Machine-learning estimates, not calculations

TiO2(100) [P42/mnm] grown on orthorhombic TlF(001)
functional: estimated r2SCAN+rVV10
W_sep: 0.3 J/m²

cubic YIr2(111) grown on tetragonal TiAl3(101)
functional: estimated r2SCAN+rVV10
W_sep: 4 J/m²

P21/c Pt5Se4(001) on I41/amd MoB(001)
functional: estimated r2SCAN+rVV10
W_sep: 2 J/m²

orthorhombic Pd3B(001) grown on hexagonal GaN(11-20)
functional: estimated r2SCAN+rVV10
remark: this method failed a lab check: work of separation
W_sep: 2.1 J/m²

P42/mnm MoO2(101) on R-3m BaGeF6(01-12)
functional: estimated r2SCAN+rVV10
remark: this method failed a lab check: work of separation
W_sep: 1.1 J/m²

Fm-3m Pd(111) on P63/mcm Y5Si3(0001)
functional: estimated r2SCAN+rVV10
W_sep: 3.8 J/m²

orthorhombic Cs2S3(010) grown on cubic ZnSe(100)
functional: estimated r2SCAN+rVV10
W_sep: 0.6 J/m²

orthorhombic BiInO3(110) grown on cubic GeTe(100)
functional: estimated r2SCAN+rVV10
W_sep: 0.6 J/m²

Cu(001) on HfGeO4(001) (scheelite structure)
functional: estimated r2SCAN+rVV10
remark: this method failed a lab check: a work of adhesion's change between two substrates
W_sep: 1.1 J/m²

Fm-3m Au(100) on P6/mmm AlB2(0001)
functional: estimated r2SCAN+rVV10
W_sep: 3.3 J/m²

hexagonal perovskite Ba5Ta4O15(0001) grown on cubic CaSe(100)
functional: estimated r2SCAN+rVV10
W_sep: 0.4 J/m²

tetragonal FePt(101) grown on rhombohedral AgScO2(0001)
functional: estimated r2SCAN+rVV10
remark: this method failed a lab check: work of separation
W_sep: 1.8 J/m²

hexagonal YB2(10-11) grown on cubic Si(110)
functional: estimated r2SCAN+rVV10
remark: this method failed a lab check: work of separation
W_sep: 2.8 J/m²

cubic TiW(110) [bcc (110)] grown on hexagonal Ti2AlC(0001)
functional: estimated r2SCAN+rVV10
W_sep: 4.5 J/m²

rhombohedral Ti2O3(11-20) grown on cubic RuAl(100)
functional: estimated r2SCAN+rVV10
W_sep: 3.6 J/m²

hexagonal ZrNi3(10-10) grown on tetragonal WO3(001)
functional: estimated r2SCAN+rVV10
remark: this method failed a lab check: work of separation
W_sep: 2 J/m²

Im-3m W(110) on P41212 MgAs4(101)
functional: estimated r2SCAN+rVV10
remark: this method failed a lab check: work of separation
W_sep: 2.5 J/m²

CsCl-type TlCl(100) grown on monoclinic BiO2(100)
functional: estimated r2SCAN+rVV10
W_sep: 0.8 J/m²

hexagonal VB2(10-11) grown on cubic MgAl2O4(110)
functional: estimated r2SCAN+rVV10
remark: this method failed a lab check: work of separation
W_sep: 1.2 J/m²

orthorhombic TiGe2(111) grown on hexagonal Tc(10-10)
functional: estimated r2SCAN+rVV10
W_sep: 3.6 J/m²

I4/mmm SnF4(001) on Cc Cu2GeS3(010)
functional: estimated r2SCAN+rVV10
W_sep: 0.2 J/m²

P42/n Nb3Si(100) on Pm-3m LiTl(110)
functional: estimated r2SCAN+rVV10
W_sep: 1.9 J/m²

Fd-3m ZrMo2(100) on I4/mmm NbGa3(001)
functional: estimated r2SCAN+rVV10
W_sep: 4.3 J/m²

I4/mcm W5Si3(110) on R-3m SrZrN2(10-14)
functional: estimated r2SCAN+rVV10
remark: this method failed a lab check: work of separation
W_sep: 2 J/m²